Estimated by a model fitted to DFT

Q: What does ML-estimated r2SCAN+rVV10 give for P4/mbm V3B2(201) on Pnma Cr3C2(001)?
A: The work of separation W_sep is 5.49 J/m^2.

Task: estimate the ML-estimated r2SCAN+rVV10 result for WC-type ZrTe (11-20) covered by orthorhombic ScGe (001).
Answer: work of separation W_sep 1.45 J/m^2

Q: What does ML-estimated r2SCAN+rVV10 give for cubic Cu3Au (111) covered by tetragonal TiAl3 (001)?
A: The work of separation W_sep is 3.25 J/m^2.

Task: estimate the ML-estimated r2SCAN+rVV10 result for cubic SrTiO3 (100) covered by trigonal Nd2O2Se (01-11).
Answer: work of separation W_sep 1.5 J/m^2

Q: What does ML-estimated r2SCAN+rVV10 give for tetragonal Bi2OS2 (001) covered by L12 ScRh3 (110) (remark: this method failed a lab check: work of separation)?
A: The work of separation W_sep is 1.99 J/m^2.

Q: What does ML-estimated r2SCAN+rVV10 give for cubic Ge (100) covered by hexagonal MoN (10-10) (remark: this method failed a lab check: work of separation)?
A: The work of separation W_sep is 2.07 J/m^2.

Q: What does ML-estimated r2SCAN+rVV10 give for tetragonal Ga2Te5 (121) covered by trigonal Ti2O (0001) (remark: this method failed a lab check: work of separation)?
A: The work of separation W_sep is 3.19 J/m^2.

Task: estimate the ML-estimated r2SCAN+rVV10 result for CsCl-type PrMg (100) covered by Cu3Au-type VIr3 (110).
Answer: work of separation W_sep 4.19 J/m^2

Q: What does ML-estimated r2SCAN+rVV10 give for orthorhombic ScAlN2 (010) [wurtzite (10-10)] covered by monoclinic MoO2 (10-1) (remark: this method failed a lab check: work of separation)?
A: The work of separation W_sep is 2.68 J/m^2.

Q: What does ML-estimated r2SCAN+rVV10 give for P63/mmc Sr(0001) on Fm-3m Pt(110)?
A: The work of separation W_sep is 3.84 J/m^2.

Task: estimate the ML-estimated r2SCAN+rVV10 result for tetragonal Ba3TiS5 (001) covered by kesterite-type Cu2ZnGeTe4 (001).
Answer: work of separation W_sep 1.13 J/m^2

Q: What does ML-estimated r2SCAN+rVV10 give for orthorhombic CsS (011) covered by cubic Co2MnSi (110) (remark: this method failed a lab check: work of separation)?
A: The work of separation W_sep is 0.64 J/m^2.

Q: What does ML-estimated r2SCAN+rVV10 give for cubic LaCd (110) covered by NaCl-type PaAs (100)?
A: The work of separation W_sep is 1.6 J/m^2.

Q: What does ML-estimated r2SCAN+rVV10 give for P-6m2 MoC(11-20) on Fm-3m Al(111)?
A: The work of separation W_sep is 3.85 J/m^2.

Task: estimate the ML-estimated r2SCAN+rVV10 result for P-6m2 MoP(0001) on R-3 BiI3(01-12) (remark: this method failed a lab check: work of separation).
Answer: work of separation W_sep 2.06 J/m^2

Q: What does ML-estimated r2SCAN+rVV10 give for cubic ErSb (100) covered by hexagonal Co (10-10)?
A: The work of separation W_sep is 2.31 J/m^2.

Task: estimate the ML-estimated r2SCAN+rVV10 result for tetragonal BaSrTi2O6 (110) [perovskite (100)] covered by orthorhombic AlInN2 (100) [wurtzite (11-20)].
Answer: work of separation W_sep 2.7 J/m^2

Q: What does ML-estimated r2SCAN+rVV10 give for rhombohedral CuGaO2 (01-12) covered by trigonal Te (10-10)?
A: The work of separation W_sep is 0.5 J/m^2.

Task: estimate the ML-estimated r2SCAN+rVV10 result for R-3m Bi(01-12) on P42/mnm TiO2(100) (remark: this method failed a lab check: work of separation).
Answer: work of separation W_sep 0.3 J/m^2

Q: What does ML-estimated r2SCAN+rVV10 give for tetragonal BaMoO4 (001) covered by orthorhombic Cr3C2 (100) (remark: this method failed a lab check: work of separation)?
A: The work of separation W_sep is 1.84 J/m^2.

Task: estimate the ML-estimated r2SCAN+rVV10 result for orthorhombic V3B4 (110) covered by marcasite-type NiSb2 (101).
Answer: work of separation W_sep 2.14 J/m^2

Task: estimate the ML-estimated r2SCAN+rVV10 result for tetragonal CoPt (001) covered by MgCu2-type ZrW2 (100).
Answer: work of separation W_sep 5.64 J/m^2

Q: What does ML-estimated r2SCAN+rVV10 give for hexagonal Pt2B (0001) covered by hexagonal Ta2AlC (0001)?
A: The work of separation W_sep is 6.26 J/m^2.

Task: estimate the ML-estimated r2SCAN+rVV10 result for NaCl-type KI (110) covered by vacancy-ordered double perovskite Cs2ZrCl6 (110).
Answer: work of separation W_sep 0.27 J/m^2